None of the values below was calculated or measured; each is a machine-learned estimate of what the named method would yield. Some random noise has been added.

The defect-pair binding energy (all species neutral, positive for attraction) that surrogate HSE06 assigns to P substituting for Ge with one Mn atom in an interstitial position as its nearest neighbour in Ge is 0.9 eV.
For reference, the surrogate r2SCAN relaxed separation work for the interface between In(101) and Sr-ended SrVO3(001) (cubic perovskite structure) containing C at 1.00 monolayer coverage (remark: not checked against measurements) is 0.4 J/m2.
This section concerns the S-on-Si substitution at the buried interface of W-covered Si(001) (remark: an idealized interface), whose best-site segregation energy (interface minus semiconductor interior) in surrogate r2SCAN is about -2.2 eV.
We report the surrogate HSE06 neutral-pair binding energy (positive when the pair is more stable than its separate neutral parts) for substitutional S on the Te site paired with H on the Te sublattice at nearest-neighbour distance in ZnTe (F-43m) as 0.3 eV.
With the surrogate HSE06 functional, the incremental interstitial binding energy for the defect in germanium made by adding an extra Zn atom between lattice sites to a complex of one vacancy and four P on adjoining lattice sites (remark: all defects neutral) works out to 4.1 eV.
The bulk-to-interface transfer energy (dopant energy at the best interface site minus that in the semiconductor) for S substituting for Si at the interface between Pt and Si(001) (remark: an idealized interface), according to surrogate r2SCAN, is about -2.11 eV.
For an interstitial Ni atom at the RhSb (relaxed from COD 9009911)/Si(001) interface (remark: an idealized interface), we find the surrogate r2SCAN bulk-to-interface transfer energy (dopant energy at the best interface site minus that in the semiconductor) to be about -1.8 eV.
